A fitted model's guesses for known or invented materials:

With ML-DFT (r2SCAN), we obtain for trigonal CdCaSe$_2$ (P3m1, #156) (300 K) a monoisotopic lattice thermal conductivity of 3.5 W m-1 K-1.
Calculations on triclinic Sr$_3$Zn$_9$In$_{14}$O$_{33}$ (P1, #1) (300 K) with ML-DFT (r2SCAN) yield a monoisotopic lattice thermal conductivity of 4.3 W m-1 K-1.
With ML-r2SCAN+rVV10, we obtain for orthorhombic Mg$_2$CdZn$_2$Se$_5$ (Imm2, #44) (300 K) a monoisotopic lattice thermal conductivity of 6.9 W m-1 K-1.
Calculations on TiFe4Sn3As4O24 (P-1) (at 300 K) with ML-r2SCAN+U yield a monoisotopic lattice thermal conductivity of 7.7 W m-1 K-1.
Calculations on triclinic PrMnGeO$_5$ (P$\bar{1}$, #2) (300 K) with ML-DFT (r2SCAN) yield a monoisotopic lattice thermal conductivity of 5.3 W m-1 K-1.
Calculations on rhombohedral Mg$_4$HgS$_5$ (R3m, #160) with ML-r2SCAN+rVV10 yield an isotopically pure average lattice thermal conductivity at 300 K (r2SCAN, BTE) of 6.1 W m-1 K-1.
Calculations on triclinic Ga$_{11}$Te$_4$Se$_{12}$ (P$\bar{1}$, #2) (temperature: 300) with ML-DFT (r2SCAN) yield an isotopically pure average lattice thermal conductivity at 300 K (r2SCAN, BTE) of 2.38 W m-1 K-1.
With ML-DFT (r2SCAN), we obtain for BaLaCdO2(BO3) (P4bm) (at 300 K) a monoisotopic lattice thermal conductivity of 1.84 W m-1 K-1.
With ML-DFT (r2SCAN), we obtain for monoclinic Ag$_2$InAlSeS$_3$ (P2/m, #10) an isotopically pure average lattice thermal conductivity at 300 K (r2SCAN, BTE) of 0.82 W m-1 K-1.
Calculations on tetragonal Pb$_3$SnTe$_4$ (P4/mmm, #123) (temperature: 300) with ML-r2SCAN+rVV10 yield an isotopically pure average lattice thermal conductivity at 300 K (r2SCAN, BTE) of 1.20 W m-1 K-1.
Calculations on cubic TiPtGe (F$\bar{4}$3m, #216) with ML-r2SCAN+rVV10 yield an isotopically pure average lattice thermal conductivity at 300 K (r2SCAN, BTE) of 30.1 W m-1 K-1.
Calculations on orthorhombic Sr$_4$Ca$_3$CdPb$_4$Br$_{24}$ (C222, #21) (300 K) with ML-r2SCAN+rVV10 yield a monoisotopic lattice thermal conductivity of 0.44 W m-1 K-1.
Calculations on monoclinic Fr$_4$SnGe$_2$S$_6$ (C2, #5) with ML-DFT (r2SCAN) yield an isotopically pure average lattice thermal conductivity at 300 K (r2SCAN, BTE) of 0.322 W m-1 K-1.
Calculations on orthorhombic KGaAs$_4$ (Pnma, #62) with ML-DFT (r2SCAN) yield an isotopically pure average lattice thermal conductivity at 300 K (r2SCAN, BTE) of 2.76 W m-1 K-1.
Calculations on perovskite dysprosium orthogallate (300 K) with ML-r2SCAN+U yield a monoisotopic lattice thermal conductivity of 7.0 W m-1 K-1.
With ML-DFT (r2SCAN), we obtain for tetragonal CaMnSn (P4/nmm, #129) (300 K) a monoisotopic lattice thermal conductivity of 4.9 W m-1 K-1.
Calculations on tetragonal CuBSnSe$_4$ (I$\bar{4}$, #82) with ML-r2SCAN+rVV10 yield an isotopically pure average lattice thermal conductivity at 300 K (r2SCAN, BTE) of 5.4 W m-1 K-1.
Calculations on rhombohedral BiMnSbO$_6$ (R$\bar{3}$m, #166) (300 K) with ML-r2SCAN+U yield a monoisotopic lattice thermal conductivity of 5.6 W m-1 K-1.
With ML-r2SCAN+U, we obtain for orthorhombic Na$_2$HfCoTeO$_8$ (Pbcn, #60) (300 K) a monoisotopic lattice thermal conductivity of 2.90 W m-1 K-1.
Calculations on tetragonal LiCa$_2$ReO$_6$ (I4/m, #87) (300 K) with ML-DFT (r2SCAN) yield a monoisotopic lattice thermal conductivity of 1.88 W m-1 K-1.
With ML-DFT (r2SCAN), we obtain for triclinic Pb$_3$(BO$_3$)$_2$ (P1, #1) an isotopically pure average lattice thermal conductivity at 300 K (r2SCAN, BTE) of 0.97 W m-1 K-1.
Calculations on orthorhombic CaPb$_2$O$_5$ (Pbam, #55) (300 K) with ML-DFT (r2SCAN) yield a monoisotopic lattice thermal conductivity of 1.74 W m-1 K-1.
With ML-DFT (r2SCAN), we obtain for orthorhombic YBi$_2$VO$_6$ (Ama2, #40) an isotopically pure average lattice thermal conductivity at 300 K (r2SCAN, BTE) of 2.26 W m-1 K-1.
Calculations on BaSiF (Cmce) (temperature: 300) with ML-DFT (r2SCAN) yield an isotopically pure average lattice thermal conductivity at 300 K (r2SCAN, BTE) of 3.9 W m-1 K-1.
Calculations on monoclinic Mg$_3$SeS$_2$ (C2/c, #15) with ML-DFT (r2SCAN) yield an isotopically pure average lattice thermal conductivity at 300 K (r2SCAN, BTE) of 4.9 W m-1 K-1.
With ML-DFT (r2SCAN), we obtain for orthorhombic AgCrSnTe$_2$S$_2$ (Imm2, #44) (300 K) a monoisotopic lattice thermal conductivity of 2.18 W m-1 K-1.
Calculations on orthorhombic CsTbBeSe$_3$ (Cmcm, #63) (300 K) with ML-DFT (r2SCAN) yield a monoisotopic lattice thermal conductivity of 1.43 W m-1 K-1.
Calculations on orthorhombic MgBaO$_2$ (Pbcn, #60) (temperature: 300) with ML-DFT (r2SCAN) yield an isotopically pure average lattice thermal conductivity at 300 K (r2SCAN, BTE) of 4.1 W m-1 K-1.
Calculations on hexagonal Re$_3$Te$_2$SeS$_3$ (P6$_3$/mmc, #194) (temperature: 300) with ML-r2SCAN+rVV10 yield an isotopically pure average lattice thermal conductivity at 300 K (r2SCAN, BTE) of 28.8 W m-1 K-1.
With ML-DFT (r2SCAN), we obtain for cubic CuGa$_5$S$_8$ (F$\bar{4}$3m, #216) (temperature: 300) an isotopically pure average lattice thermal conductivity at 300 K (r2SCAN, BTE) of 4.8 W m-1 K-1.
With ML-r2SCAN+U, we obtain for SrTb2NiO5 (Immm) (at 300 K) a monoisotopic lattice thermal conductivity of 2.33 W m-1 K-1.
With ML-DFT (r2SCAN), we obtain for tetragonal Mg$_2$Cd$_3$Hg$_2$Se$_2$S$_5$ (P4$_2$/nnm, #134) (300 K) a monoisotopic lattice thermal conductivity of 1.31 W m-1 K-1.